crystal & space group & theory & electron band mass [m₀] \\
\hline
LaIn(PO4)2 & P-3 & ML-r2SCAN & 0.8 \\
C9H6CuO8 & P-1 & ML-r2SCAN+rVV10 & 16 \\
KEuCu2F8 & I422 & ML-r2SCAN & 25 \\
praseodymium oxyselenide (Pr2O2Se) & I4/mmm & ML-r2SCAN, over all directions & 1.2 \\